I$_{2}$MgZrO$_{6}$ [P2$_{1}$/c]
functional: ML-r2SCAN+U
remark: without LO-TO splitting
highest zone-center phonon frequency: 751 cm⁻¹

Rh$_{4}$LaB [R$\bar{3}$]
functional: ML-r2SCAN
resistivity at 300 K: 49 μΩ cm